# Surrogate-model predictions for known or invented materials (not calculations)

tetragonal GeSiTe₄ [P-42m]
functional: ML-r²SCAN+rVV10
volume: 32.6 Å³ per atom

monoclinic Br₆IrRh [C2]
functional: ML-r²SCAN+rVV10
electron effective mass for density of states calculations: 4.2 m₀